{"formula": "La4Al2O9", "sg": "P21/c, no. 14", "case": "substitutional nitrogen on the oxygen site (N_O)", "xc": "ML-HSE06", "remark": "further charges may be stable", "(0/−1) acceptor level above the valence band [eV]": 2.3}
{"formula": "Na2AlNbO5", "sg": "Ima2, no. 46", "xc": "ML-r²SCAN", "r2SCAN high-frequency relative permittivity": 3.5}
{"formula": "a-SiO2/(Ca,W)O_x/a-HfO2 (Ca:W = 50:50 in the interlayer)", "xc": "ML-r²SCAN", "remark": "a learned potential made the glass; this method failed a lab check; the HfO2 is largely crystalline", "threshold voltage shift [V]": -0.49}
{"formula": "CdZnS2", "sg": "Pmn21, no. 31", "case": "(010) facet", "xc": "ML-r²SCAN+rVV10", "ionization potential (IP) [eV]": 6.3}
{"formula": "MnAl2Ga2SnCl16", "sg": "P21/c, no. 14", "xc": "ML-r²SCAN+U+rVV10", "formation energy from the elements [eV atom⁻¹]": -1.5}
{"formula": "Sr5Sb2O2", "sg": "Ima2", "case": "(100) surface", "xc": "ML-r²SCAN+rVV10", "ionization potential (IP) [eV]": 2.3}
{"formula": "Zn (10-10)/GaTe monolayer contact", "xc": "ML-r²SCAN+rVV10", "rigid work of separation [J m⁻²]": 0.3}
{"formula": "scandium dihydride", "sg": "C2/m, no. 12", "case": "(001) facet", "xc": "ML-r²SCAN+rVV10", "E_vac − E_F [eV]": 3.4}
{"formula": "Ca2Mg2Sb2Te", "sg": "R-3m, no. 166", "case": "neutral tellurium vacancy (V_Te), Te-rich", "xc": "ML-r²SCAN+rVV10", "E_f [eV]": 4.6}
{"formula": "TlIn(CO3)2", "sg": "C2/c, no. 15", "case": "(100) facet", "xc": "an ML model of the study of adsorption in HSE06 (starting from r²SCAN's structures)", "energy of adsorption of NH3 from the Heyd–Scuseria–Ernzerhof (HSE06) functional [eV]": -0.8}
{"formula": "Zr(CN2)2", "sg": "Pbcn", "xc": "ML-r²SCAN", "modulus of rigidity [GPa]": 19}
{"formula": "SrZrP2", "sg": "I41/amd", "xc": "ML-r²SCAN", "formation energy from the elements [eV atom⁻¹]": -1.3}
{"formula": "BaSr2Co6Ge2Si2As2", "sg": "I4/mmm, no. 139", "xc": "ML-r²SCAN", "estimated energy band gap [eV]": 0.0}
{"formula": "iridium", "sg": "Fm-3m, no. 225", "case": "dilute Te impurity", "xc": "ML-r²SCAN", "E_sol relative to the pure solute element [eV]": 2.6}
{"formula": "Li4ZrRuO6", "sg": "C2, no. 5", "xc": "ML-r²SCAN", "modulus of rigidity [GPa]": 57}
{"formula": "non-crystalline Ge5Te51Se34S10 (at.%)", "xc": "ML-r²SCAN+rVV10", "remark": "a learned potential made the glass", "E_form [eV atom⁻¹]": 0.1}